Surrogate-model predictions for known or invented materials (not simulated directly).

1. CuBe4AlO6 [Cm], interstitial Li, in the growth that favours it most: ML-r2SCAN with HSE06 band edges (remark: further charges may be stable) formation energy with Fermi level in mid gap 3.65 eV
2. Cu6Fe2Nb2Mg [P4/mmm, tetragonal]: ML-r2SCAN bulk modulus 139 GPa
3. La0.5Y0.5AlO3/Sr0.5Pb0.5Hf0.75Ti0.25O3 on PbSn0.75Ti0.25O3(001): an ML model of a dielectric-dependent hybrid with spin–orbit coupling (remark: this method failed a lab check) electron barrier from the first layer into the second -1.90 eV
4. amorphous Al53Sr29Si18 oxide: an ML model of a learned potential density 3.27 g/cm³
5. Sn7W6O30 [P1]: ML-r2SCAN+U bulk modulus 102 GPa
6. amorphous Sb24Ge27Te42Se7: ML-HSE06 (remark: a learned potential made the glass) estimated gap without tail states 1.24 eV
7. film of fcc Ni(111) on A15 Cr3Si(100): ML-r2SCAN+rVV10 (remark: this method failed a lab check) work of separation 4.52 J/m²
8. (111)-oriented ZnGeF6 surface [Fm-3m, cubic], from the bulk band edges: ML-r2SCAN ionization energy 10.68 eV